Rough figures, taken from calculations and perturbed at random

{"formula": "sapphire (Al2O3)", "case": "Ge on the Al sublattice paired with C occupying one Al site at nearest-neighbour distance", "xc": "approximate HSE06", "remark": "C_Al–Ge_Al(-2) has rearranged away from the named sites; the host may rearrange around C_Al–Ge_Al(-2); C_Al–Ge_Al(-3) has rearranged away from the named sites; the host may rearrange around C_Al–Ge_Al(-3)", "location of ε(-2/-3) above the valence band edge [eV]": 6.32}
{"formula": "monoclinic HfO2", "case": "C_O-W_Hf complex", "xc": "approximate HSE06", "remark": "the host may rearrange around C_O–W_Hf(+4); C_O–W_Hf can rearrange into a lower defect", "transition level above valence band (+4/+2) [eV]": 2.47}